Machine-learning estimates, not calculations

compound; functional; separation work [J m-2]
LaSn₃(100) deposited on MnPt(101); estimated r²SCAN+rVV10; 2.34
HoHg(111) deposited on TiH₂(112); estimated r²SCAN+rVV10; 2.19